Estimated by a model fitted to DFT

Formula & Method & Work of separation (WoS) [J/m^2] \\
\hline
Nb$_{21}$S$_{8}$ (100)/Pb (100) junction & estimated r2SCAN+rVV10 & 1.78 \\